## In0.625Al0.1875Ga0.1875P/GaAs0.3125P0.6875 on GaAs0.875Sb0.125(001)
ML-HSE06+SOC results
remark: this method failed a lab check
valence-band edge of the first layer above that of the second layer: -0.4 eV